Estimated by a model fitted to DFT

BaAg₂(011) [Imma] deposited on CuInSe₂(101) [I4̄2d] / surrogate r2SCAN+rVV10 (remark: this method failed a lab check: work of separation) / separation work: 1.23 J m⁻²
Pm-3m Fe4N(110) on Pm-3m TlBr(100) / surrogate r2SCAN+rVV10 (remark: this method failed a lab check: work of separation) / separation work: 0.85 J m⁻²
Fm-3m Ir(100) on R-3c Ti2O3(11-20) / surrogate r2SCAN+rVV10 / separation work: 3.12 J m⁻²
VB(010) [Cmcm] deposited on PrPt₂(111) [Fd3̄m] / surrogate r2SCAN+rVV10 / separation work: 3.74 J m⁻²
Cu₂SnTe₃(121) [Imm2] deposited on CaAg(001) [Cmcm] / surrogate r2SCAN+rVV10 / separation work: 1.53 J m⁻²
P63/mmc Tb(0001) on Fm-3m Al(100) / surrogate r2SCAN+rVV10 / separation work: 2.72 J m⁻²
LaMg₃(111) [Fm3̄m] deposited on Fe₃C(010) [Pnma] / surrogate r2SCAN+rVV10 / separation work: 2.44 J m⁻²
Ti(0001) on Sr-ended SrMoO3(001) (cubic perovskite structure) / surrogate r2SCAN+rVV10 (remark: this method has passed no lab check, and failed one on pairs that react) / ideal work of separation (W_sep): 1.92 J m⁻²
Fm-3m NdTe(100) on P213 CoSi(100) / surrogate r2SCAN+rVV10 / separation work: 2.22 J m⁻²
NiSi₂(111) [Fm3̄m] deposited on IrO₂(100) [P4₂/mnm] / surrogate r2SCAN+rVV10 / separation work: 3.38 J m⁻²
HfSi₂(010) [Cmcm] deposited on La(0001) [P6₃/mmc] / surrogate r2SCAN+rVV10 / separation work: 2.9 J m⁻²
Zr₅Te₄(110) [I4/m] deposited on Li(100) [Im3̄m] / surrogate r2SCAN+rVV10 / separation work: 1 J m⁻²
IrGe(101) [Pnma] deposited on WC(101̄0) [P6̄m2] / surrogate r2SCAN+rVV10 / separation work: 3.5 J m⁻²
P21/m TaS3(10-1) on Pm-3n W(110) / surrogate r2SCAN+rVV10 / separation work: 2.67 J m⁻²
Pnma HfSi(001) on P63mc CdS(11-20) / surrogate r2SCAN+rVV10 (remark: this method failed a lab check: work of separation) / separation work: 1.14 J m⁻²
Nb₃Au(110) [Pm3̄n] deposited on Pd₂Si(101̄0) [P6̄2m] / surrogate r2SCAN+rVV10 / separation work: 4.15 J m⁻²
Sr₃P₂O₈(011̄2) [R3̄m] deposited on Y₃GaO₆(110) [Cmc2₁] / surrogate r2SCAN+rVV10 / separation work: 1.6 J m⁻²
Mo₃Ge(111) [Pm3̄n] deposited on PdGa(111) [P2₁3] / surrogate r2SCAN+rVV10 / separation work: 4.16 J m⁻²
Mo(110) [Im3̄m] deposited on YSF(101̄0) [P6₃/mmc] / surrogate r2SCAN+rVV10 (remark: this method failed a lab check: work of separation) / separation work: 1.28 J m⁻²
GaP(110) [F4̄3m] deposited on Sb₂Se₃(101) [Pnma] / surrogate r2SCAN+rVV10 / separation work: 0.57 J m⁻²
CuAl₂(211) [I4/mcm] deposited on Li₃N(112̄0) [P6/mmm] / surrogate r2SCAN+rVV10 (remark: this method failed a lab check: work of separation) / separation work: 2.15 J m⁻²
InSb(110) [F4̄3m] deposited on Li₂Te(110) [Fm3̄m] / surrogate r2SCAN+rVV10 / separation work: 0.74 J m⁻²
TaN(101̄0) [P6̄m2] deposited on Cu₂CdGeSe₄(001) [I4̄2m] / surrogate r2SCAN+rVV10 (remark: this method failed a lab check: work of separation) / separation work: 0.63 J m⁻²
Sc₅Ge₃(101̄0) [P6₃/mcm] deposited on Ge(110) [Fd3̄m] / surrogate r2SCAN+rVV10 (remark: this method failed a lab check: work of separation) / separation work: 2.73 J m⁻²
RhSi(100) [P2₁3] deposited on PtCoO₂(112̄0) [R3̄m] / surrogate r2SCAN+rVV10 / separation work: 2.4 J m⁻²
Hf₂Ge(211) [I4/mcm] deposited on CuAlO₂(011̄2) [R3̄m] / surrogate r2SCAN+rVV10 (remark: this method failed a lab check: work of separation) / separation work: 1.72 J m⁻²
Bi₃Se₄(0001) [R3̄m] deposited on PdCoO₂(0001) [R3̄m] / surrogate r2SCAN+rVV10 / separation work: 2.62 J m⁻²
P-6m2 MoC(11-20) on Fm-3m Pb(111) / surrogate r2SCAN+rVV10 / separation work: 2.03 J m⁻²
LaMg₃(111) [Fm3̄m] deposited on VTc(110) [Pm3̄m] / surrogate r2SCAN+rVV10 / separation work: 2.81 J m⁻²
Pt₂Ge₃(001) [Pnma] deposited on Co(0001) [P6₃/mmc] / surrogate r2SCAN+rVV10 / separation work: 2.98 J m⁻²
TlBiS₂(0001) [R3̄m] deposited on BaMoO₄(112) [I4₁/a] / surrogate r2SCAN+rVV10 / separation work: 0.31 J m⁻²
P63/mcm Ti5Si3(10-10) on I-42m Cu2ZnGeS4(001) / surrogate r2SCAN+rVV10 (remark: this method failed a lab check: work of separation) / separation work: 2.93 J m⁻²